However they are worded, all statements below give machine-learned estimates of the named method's results, not calculations or measurements. Some random noise has been added.

ML-HSE06 neutral binding energy (referenced to the two isolated neutral defects, positive if pairing is favoured) for interstitial W adjacent to an empty As lattice site in zinc-blende AlAs: 2.1 eV.
Method: ML-HSE06; property: binding energy of the added interstitial; structure: the complex formed when interstitial Cu joins the vacancy-centred Al3V cluster in silicon (remark: all defects neutral); value: 2.2 eV.
Result for an interface between Au2Ga and Si(001) containing substitutional P (remark: an idealized interface), ML-r2SCAN level, segregation energy (final minus initial energy as the dopant leaves the semiconductor interior for the best interface site): -0.84 eV.
Based on ML-HSE06, the binding energy (cost of moving the two defects far apart, all species neutral) for the first-neighbour pair formed by F on the Ge sublattice and Bi occupying one Si site in SiGe is estimated at 1.83 eV.
For a system consisting of a pair of adjacent defects in SiGe comprising a single W atom replacing Si and an interstitial Mn atom (remark: all defects neutral), the ML-HSE06 pairwise binding energy is 2.4 eV.
Note that the ML-HSE06 vacancy-dopant cluster binding energy (amount by which the neutral cluster lies below all its isolated neutral parts) for the dopant-decorated vacancy PAlV in Si is 3.5 eV.
Question: For Pt at an interstitial site and a single Au interstitial side by side in germanium (remark: all defects neutral), what is the pair binding energy in ML-HSE06? Answer: about 1.2 eV.
If ML-r2SCAN is used for interstitial Co sitting between the Nb3In film and the Si(111) surface (remark: an idealized interface), the resulting dopant segregation energy (positive if the dopant prefers the semiconductor interior to every interface site) is -2.5 eV.
Density functional theory with ML-HSE06 puts the capture energy (drop in energy on adding one neutral interstitial to the neutral cluster) for interstitial Fe attached to the vacancy-centred C4V cluster in silicon at 1.0 eV.
